Estimates from a network trained on simulations (not calculations).

* monoclinic Pt₅Se₄(001)/monoclinic Al₂O₃(100): ML-r2SCAN+rVV10 with HSE06 band edges (remark: this method failed a lab check) ΦBn 3.88 eV
* cubic AgAlRh₄O₈ (F4̄3m): ML-r2SCAN B0 199 GPa
* triclinic SrWN₃ (P1): ML-r2SCAN+rVV10 valence-band hole effective mass 1.86 mₑ
* a-Al₀.₉₂Sc₀.₀₈O₀.₆N₀.₆: ML-r2SCAN+rVV10 (remark: a learned potential made the glass) mass density ρm 3.13 g/cm³